Estimates for ideal, clean interfaces

ML-predicted r2SCAN+rVV10 run on OsAl2 (101) [I4/mmm]/SiO2 (100) [I-42d] finished: work of separation = 2.23 J/m²
ML-predicted r2SCAN+rVV10 run on CaF2 (111) [Fm-3m]/Nd2O3 (01-11) [P-3m1] finished: work of separation = 1.08 J/m²
ML-predicted r2SCAN+rVV10 run on AuSn (10-10) [P63/mmc]/Ba2ZnN2 (110) [I4/mmm] (remark: this method failed a lab check: work of separation) finished: work of separation = 1.2 J/m²
ML-predicted r2SCAN+rVV10 run on HgPo (100) [Fm-3m]/BP (110) [F-43m] (remark: this method failed a lab check: work of separation) finished: work of separation = 1.16 J/m²
ML-predicted r2SCAN+rVV10 run on P63/mmc C(0001) on P-3m1 Ag2F(10-10) finished: work of separation = 0.4 J/m²
ML-predicted r2SCAN+rVV10 run on YPd3 (111) [Pm-3m]/Co2FeAl (110) [Fm-3m] finished: work of separation = 3.36 J/m²
ML-predicted r2SCAN+rVV10 run on Cmce Ga(100) on I4/mmm Bi2O2Se(101) (remark: this method failed a lab check: work of separation) finished: work of separation = 0.71 J/m²
ML-predicted r2SCAN+rVV10 run on Sb2Te (0001) [P-3m1]/Ge4As2Te7 (0001) [R-3m] (remark: this method failed a lab check: work of separation) finished: work of separation = 0.36 J/m²
ML-predicted r2SCAN+rVV10 run on MgTe2 (100) [Pa-3]/BaHBr (001) [P4/nmm] finished: work of separation = 0.21 J/m²
ML-predicted r2SCAN+rVV10 run on Nb3B4 (001) [Immm]/V2AlC (0001) [P63/mmc] finished: work of separation = 4.65 J/m²
ML-predicted r2SCAN+rVV10 run on P6/mmm LaGa2(0001) on I4/mmm Gd2BiO2(001) finished: work of separation = 2.46 J/m²
ML-predicted r2SCAN+rVV10 run on NbAs2 (001) [C2/m]/TaB (111) [Cmcm] finished: work of separation = 3.88 J/m²
ML-predicted r2SCAN+rVV10 run on NbIr (100) [P4/mmm]/Ni2Si (101) [Pnma] finished: work of separation = 4.73 J/m²
ML-predicted r2SCAN+rVV10 run on Gd2BiO2 (001) [I4/mmm]/MgO (100) [Fm-3m] (remark: this method failed a lab check: work of separation) finished: work of separation = 0.74 J/m²
ML-predicted r2SCAN+rVV10 run on Ti2AlN (0001) [P63/mmc]/Bi2Te3 (0001) [R-3m] (remark: this method failed a lab check: work of separation) finished: work of separation = 2.47 J/m²
ML-predicted r2SCAN+rVV10 run on RuAl (110) [Pm-3m]/GeO2 (110) [P42/mnm] (remark: this method failed a lab check: work of separation) finished: work of separation = 1.44 J/m²